Estimates, from a fitted model

Here we consider Cd₂Si, which has an ML-estimated elastic stiffness constant C12 of 33 gigapascals.